Surrogate-model predictions

1. wurtzite GaN in P63mc, I on N's site next to O on N's site: ML-estimated HSE06 binding energy (positive if they attract) (I_N(+2) + O_N(+1) → I_N–O_N(+3)) -0.67 eV
2. β-gallium oxide in C2/m, Ge$_\text{i}$ migration, charge state 0: surrogate r2SCAN migration barrier 0.53 eV
3. h-BN in P63/mmc, Cl on N's site next to interstitial Fe: surrogate HSE06 binding energy (positive if they attract) (Cl_N(+2) + Fe_i(0) → Cl_N–Fe_i(+2)) 0.6 eV
4. baddeleyite-type hafnium oxide, iron substituting for hafnium next to indium substituting for hafnium: estimated HSE06 (remark: shallow levels aren't counted) transition level above valence band (+1/0) 0.55 eV
5. 4H-silicon carbide in P6$_{3}$mc, scandium substituting for carbon next to vanadium substituting for silicon: surrogate HSE06 binding energy (positive if they attract) (Sc_C(+1) + vanadium_Si(0) → Sc_C–vanadium_Si(+1)) 1.64 eV
6. gallium antimonide, arsenic substituting for antimony next to lutetium substituting for gallium: surrogate HSE06 binding energy (positive if they attract) (Fermi level at the valence band's top) 0.24 eV
7. indium phosphide, tin substituting for indium next to an interstitial manganese atom: ML-predicted HSE06 binding energy (positive if they attract) (Fermi level at mid-gap) -0.27 eV
8. carbon in Fd$\bar{3}$m, silicon on a lattice site next to a carbon interstitial: ML-predicted HSE06 (remark: shallow levels aren't counted) transition level above valence band (0/-1) 3.33 eV
9. silicon, interstitial oxygen atom next to an interstitial vanadium atom: estimated HSE06 binding energy (positive if they attract) (O_i(0) + vanadium_i(+2) → O_i–vanadium_i(+2)) 0.58 eV
10. zinc selenide, chlorine substituting for selenium next to strontium substituting for zinc: ML-HSE06 binding energy (positive if they attract) (Cl_Se(+1) + Sr_Zn(0) → Cl_Se–Sr_Zn(+1)) 0.33 eV
11. gallium phosphide, magnesium substituting for gallium next to a phosphorus vacancy: ML-HSE06 (remark: shallow levels aren't counted) transition level above valence band (+2/0) 0.34 eV
12. monoclinic zirconia in P2$_{1}$/c, oxygen-vacancy-assisted migration of oxygen-site carbon, charge state -2: surrogate HSE06 migration barrier 3.04 eV